# ML estimates for possibly hypothetical materials (not simulated directly)

La3NiAl3P2 (space group P-62m, no. 189) was studied in ML-DFT-r2SCAN, where its stiffness coefficient c13 equals 58 GPa.

Within ML-r2SCAN+rVV10, GeAs2Se4 (space group R3m, no. 160) is found to have a stiffness coefficient c13 of 18 GPa.

Sr3Pd2As4 (space group C2/m, no. 12) was studied in ML-DFT-r2SCAN, where its stiffness coefficient c13 equals 38 GPa.

Within ML-DFT-r2SCAN, GeZr2IrAu2Al3 (space group Amm2) is found to have a stiffness coefficient c13 of 115 GPa.

Within ML-DFT-r2SCAN, Ti12VIr7Os2 (space group I-4m2) is found to have a stiffness coefficient c13 of 153 GPa.

Within ML-DFT-r2SCAN, La3Cu4Au2 (space group C2/m, no. 12) is found to have a stiffness coefficient c13 of 58 GPa.

Ti3Pd8Al (space group P3m1, no. 156) was studied in ML-DFT-r2SCAN, where its stiffness coefficient c13 equals 119 GPa.

Within ML-r2SCAN+U, Mn3VGe2Sb3O15 (space group Cmm2, no. 35) is found to have a stiffness coefficient c13 of 107 GPa.

Fe3CoPt (space group Cmmm, no. 65) was studied in ML-DFT-r2SCAN, where its stiffness coefficient c13 equals 149 GPa.

Na2Y7B12 (space group P-3m1) was studied in ML-DFT-r2SCAN, where its stiffness coefficient c13 equals 15 GPa.

Within ML-DFT-r2SCAN, Zr3Cr7Cu10Pt3O38 (space group Cm, no. 8) is found to have a stiffness coefficient c13 of 109 GPa.

Within ML-DFT-r2SCAN, NbMn3B2 (space group P6/mmm, no. 191) is found to have a stiffness coefficient c13 of 133 GPa.

ScMn4Ga8 (space group I4/mmm, no. 139) was studied in ML-DFT-r2SCAN, where its stiffness coefficient c13 equals 44 GPa.

Within ML-DFT-r2SCAN, Y6Ti3BeB7 (space group I4/mmm, no. 139) is found to have a stiffness coefficient c13 of 42 GPa.

Within ML-DFT-r2SCAN, LiPt3Si6 (space group Immm, no. 71) is found to have a stiffness coefficient c13 of 111 GPa.

Within ML-r2SCAN+rVV10, Bi2Se2S (space group R-3m, no. 166) is found to have a stiffness coefficient c13 of 20 GPa.

Within ML-DFT-r2SCAN, WCrMnAl (space group P-1, no. 2) is found to have a stiffness coefficient c13 of 79 GPa.

Ni2Rh6Pt (space group C2/m, no. 12) was studied in ML-DFT-r2SCAN, where its stiffness coefficient c13 equals 165 GPa.

Zr2Ti3Ir (space group P63/mmc) was studied in ML-DFT-r2SCAN, where its stiffness coefficient c13 equals 101 GPa.

LiAcHPO3 (space group C2, no. 5) was studied in ML-r2SCAN+rVV10 and r2SCAN, where its stiffness coefficient c13 equals 45 GPa.

CsSr2Cl5 (space group C2/c, no. 15) was studied in ML-r2SCAN+rVV10, where its stiffness coefficient c13 equals 17 GPa.

Pt3SnP7 (space group P21/m, no. 11) was studied in ML-DFT-r2SCAN, where its stiffness coefficient c13 equals 83 GPa.

Sm18Hf2In3Ag6H6 (space group Immm, no. 71) was studied in ML-DFT-r2SCAN, where its stiffness coefficient c13 equals 40 GPa.

Mn6GeB2 (space group Immm, no. 71) was studied in ML-DFT-r2SCAN, where its stiffness coefficient c13 equals 63 GPa.

Within ML-DFT-r2SCAN, CeMgGa2Co (space group P3m1, no. 156) is found to have a stiffness coefficient c13 of 38 GPa.

Within ML-DFT-r2SCAN, Y3Rh2Pt (space group P4/mmm, no. 123) is found to have a stiffness coefficient c13 of 97 GPa.

Within ML-DFT-r2SCAN, ScZrPd3 (space group C2/m, no. 12) is found to have a stiffness coefficient c13 of 102 GPa.

Within ML-DFT-r2SCAN, YMgPt4Se2 (space group R-3m) is found to have a stiffness coefficient c13 of 83 GPa.

Within ML-r2SCAN+rVV10, Ag2GeSiTeS3 (space group Cm) is found to have a stiffness coefficient c13 of 39 GPa.

Within ML-r2SCAN+rVV10, C10H15TiClO9P2 (space group P-1, no. 2) is found to have a stiffness coefficient c13 of 14 GPa.

ZrMn6GaAl5 (space group P-6m2, no. 187) was studied in ML-DFT-r2SCAN, where its stiffness coefficient c13 equals 39 GPa.

Within ML-r2SCAN+U, CoAlBO4 (space group Pnma, no. 62) is found to have a stiffness coefficient c13 of 120 GPa.